Machine-learning estimates, not calculations

Sr(111) on NbO(110) (niobium monoxide structure)
functional: estimated r2SCAN+rVV10
remark: this method has passed no lab check, and failed one on pairs that react
ideal work of separation (W_sep): 1.88 J m-2